Values estimated by a neural network for known or invented materials (not simulated directly).

ML-r2SCAN meta-GGA run on Zn8ZrSc3 [#156] finished: daylight through a 10 nm film = 31.6 %
ML-r2SCAN meta-GGA run on TiMn7 [Fm-3m] finished: daylight through a 10 nm film = 29.8 %
ML-r2SCAN meta-GGA run on Sn5Rh2Y [#71] finished: daylight through a 10 nm film = 18.4 %
ML-r2SCAN meta-GGA run on NiPd2Pt5 [I4/mmm] finished: daylight through a 10 nm film = 17.6 %
ML-r2SCAN meta-GGA run on CuAu5 [#123] finished: daylight through a 10 nm film = 50.3 %
ML-r2SCAN meta-GGA run on ZnIn [#129] finished: daylight through a 10 nm film = 11.7 %
ML-r2SCAN meta-GGA run on YSc2Cu3 [P4/mmm] finished: daylight through a 10 nm film = 50.7 %
ML-r2SCAN meta-GGA run on Al2InCa6 [#71] finished: daylight through a 10 nm film = 40.8 %
ML-r2SCAN meta-GGA run on Al2Zn14Sn7SbPt16 [#127] finished: daylight through a 10 nm film = 27.9 %
ML-r2SCAN+rVV10 run on Li2RhIr [P-6m2] finished: daylight through a 10 nm film = 26.3 %
ML-r2SCAN meta-GGA run on Nb4AuNi4Si4 [I4/m] finished: daylight through a 10 nm film = 21.9 %
ML-r2SCAN meta-GGA run on AgPdTh2 [#123] finished: daylight through a 10 nm film = 31.0 %
ML-r2SCAN meta-GGA run on WAsRhPd [Pmmm] finished: daylight through a 10 nm film = 16.2 %
ML-r2SCAN meta-GGA run on WRu4Y5 [#123] finished: daylight through a 10 nm film = 35.3 %
ML-r2SCAN meta-GGA run on Ga3AuSr2 [#25] finished: daylight through a 10 nm film = 41.8 %
ML-r2SCAN meta-GGA run on CrZrSi2 [#55] finished: daylight through a 10 nm film = 23.9 %
ML-r2SCAN meta-GGA run on Al2Ga2Ba [#129] finished: daylight through a 10 nm film = 14.8 %
ML-r2SCAN meta-GGA run on Al3Pd2In2 [#12] finished: daylight through a 10 nm film = 19.0 %
ML-r2SCAN+rVV10 run on ZrSi2As2 [#166] finished: daylight through a 10 nm film = 27.3 %
ML-r2SCAN meta-GGA run on Zn4Ir2La3 [#217] finished: daylight through a 10 nm film = 28.1 %
ML-r2SCAN meta-GGA run on Y2Sc2Bi2O [#139] finished: daylight through a 10 nm film = 46.4 %
ML-r2SCAN meta-GGA run on IrRh3Ca2 [#194] finished: daylight through a 10 nm film = 20.5 %
ML-r2SCAN meta-GGA run on GdIrSiO [#129] finished: daylight through a 10 nm film = 35.8 %
ML-r2SCAN meta-GGA run on CaLa12Bi3O16 [P4mm] finished: daylight through a 10 nm film = 90 %
ML-r2SCAN meta-GGA run on Fe5In3Al3Si5 [#6] finished: daylight through a 10 nm film = 20.8 %
ML-r2SCAN meta-GGA run on LaYbHfZr [C2] finished: daylight through a 10 nm film = 20.3 %
ML-r2SCAN meta-GGA run on Co2AsO6 [#136] finished: daylight through a 10 nm film = 64.0 %
ML-r2SCAN meta-GGA run on Pd5Nb6Ge [#71] finished: daylight through a 10 nm film = 22.2 %
ML-r2SCAN meta-GGA run on GaTi6Nb5 [#12] finished: daylight through a 10 nm film = 22.4 %
ML-r2SCAN meta-GGA run on LaCd3Sb2 [Imma] finished: daylight through a 10 nm film = 19.4 %
ML-r2SCAN meta-GGA run on W3Fe3Al14Zr3 [#6] finished: daylight through a 10 nm film = 20.2 %
ML-r2SCAN meta-GGA run on Cu7Y3As4 [#217] finished: daylight through a 10 nm film = 22.8 %